Machine-learning estimates for materials that may not exist:

| Compound | Method | Remark | φBn [eV] |
|---|---|---|---|
| HfAl₃ on a diamond (100) substrate | ML-r2SCAN with HSE06 band edges | this method failed a lab check | 4.14 |
| Cu2Sb on 3C-SiC(001) | ML-r2SCAN with HSE06 band edges | this method failed a lab check | 0.39 |
| Ti₂Pd on a c-BN (110) substrate | ML-r2SCAN with HSE06 band edges | this method failed a lab check | 3.20 |
| YRh2 on Si(111), with segregated Te | ML-r2SCAN with HSE06 band edges | this method failed a lab check | 0.43 |
| V3Sn on H-terminated diamond(110) | ML-r2SCAN with HSE06 band edges | this method failed a lab check | 4.91 |
| LuSi on an AlGaSb₂ (001) substrate | ML-r2SCAN with HSE06 band edges | this method failed a lab check | 0.32 |
| Ni₃Sn₄ on a Si (100) substrate, with F segregated at the interface | ML-r2SCAN with HSE06 band edges | this method failed a lab check | 0.63 |
| La₅Si₃ on a β-Ga₂O₃ (001) substrate | ML-r2SCAN with HSE06 band edges | this method failed a lab check | -0.09 |
| TiIr on a Si (100) substrate, with Mo segregated at the interface | ML-r2SCAN with HSE06 band edges | this method failed a lab check | 0.42 |
| Sc₂Pt on a Si (100) substrate, with Pt segregated at the interface | ML-r2SCAN with HSE06 band edges | this method failed a lab check | 0.24 |
| Ta₂AlC on a 6H-SiC (0001̄) substrate | ML-r2SCAN with HSE06 band edges | this method failed a lab check | 0.14 |
| Ti₂In₅ on a Si (110) substrate | ML-r2SCAN with HSE06 band edges | this method failed a lab check | 0.46 |
| La₃S₄ on a Si (100) substrate, with Hf segregated at the interface | ML-r2SCAN with HSE06 band edges | this method failed a lab check | 0.12 |
| ScCo on GaN(10-10) | ML-r2SCAN with HSE06 band edges | this method failed a lab check | 0.64 |
| RhSn₂ on a Si (100) substrate, with In segregated at the interface | ML-r2SCAN with HSE06 band edges | this method failed a lab check | 0.65 |
| Ni₂P on a Si (100) substrate, with Zr segregated at the interface | ML-r2SCAN with HSE06 band edges | this method failed a lab check | 0.40 |
| PdSn on CdS(000-1) | ML-r2SCAN with HSE06 band edges | this method failed a lab check | 0.42 |
| LaCu₂ on a β-Ga₂O₃ (010) substrate | ML-r2SCAN with HSE06 band edges | this method failed a lab check | 0.16 |
| VP₄ on a c-BN (001) substrate | ML-r2SCAN with HSE06 band edges | this method failed a lab check | 3.03 |
| TiPt3 on Si(110), with segregated Pt | ML-r2SCAN with HSE06 band edges | this method failed a lab check | 0.73 |
| LaSi on an AlN (0001) substrate | ML-r2SCAN with HSE06 band edges | this method failed a lab check | 1.98 |
| Zr₂Rh on a diamond (110) substrate | ML-r2SCAN with HSE06 band edges | this method failed a lab check | 4.38 |
| NiZn on ZnS(110) | ML-r2SCAN with HSE06 band edges | this method failed a lab check | 1.44 |
| ScAu on a N-terminated diamond (100) substrate | ML-r2SCAN with HSE06 band edges | this method failed a lab check | 3.61 |
| HfPd3 on c-BN(110) | ML-r2SCAN with HSE06 band edges | this method failed a lab check | 2.78 |
| Rh on a 4H-SiC (0001̄) substrate | ML-r2SCAN with HSE06 band edges | this method failed a lab check | 1.23 |
| NbPd3 on GaAs(110) | ML-r2SCAN with HSE06 band edges | this method failed a lab check | 0.59 |
| TaIr on a CdTe (001) substrate | ML-r2SCAN with HSE06 band edges | this method failed a lab check | 0.51 |
| PtSn₄ on a ZnSe (001) substrate | ML-r2SCAN with HSE06 band edges | this method failed a lab check | 0.99 |
| ScRu on a 6H-SiC (0001̄) substrate | ML-r2SCAN with HSE06 band edges | this method failed a lab check | 1.65 |
| LuSi on a H-terminated diamond (110) substrate | ML-r2SCAN with HSE06 band edges | this method failed a lab check | 4.51 |
| HfRh on a GaSb (110) substrate | ML-r2SCAN with HSE06 band edges | this method failed a lab check | 0.28 |